Properties predicted by machine learning for possibly hypothetical materials (not simulated directly).

Ca2MgSi2O7 (P-421m) was studied in ML-DFT-r2SCAN, where its largest shear piezoelectric modulus d equals 5.4 pC/N.
Ag2Ga2Te3S (C2) was studied in ML-r²SCAN+rVV10 and r²SCAN, where its largest shear piezoelectric modulus d equals 9.2 pC/N.